Estimated by a model fitted to DFT

* interface between Os(0001) and wurtzite-structured BeO(10−10): ML-r²SCAN+rVV10 (remark: this method failed a lab check: a work of adhesion's change between two substrates) work of interfacial separation per unit area 1 J m⁻²
* Zr2Se(010) grown on CoGe2(110): ML-r²SCAN+rVV10 interface separation energy 3.03 J m⁻²
* Fm-3m Ag(110) on P6/mmm AlB2(10-12): ML-r²SCAN+rVV10 interface separation energy 2.04 J m⁻²
* P2/c InTaO4(110) on Fd-3m La2Hf2O7(110): ML-r²SCAN+rVV10 interface separation energy 1.56 J m⁻²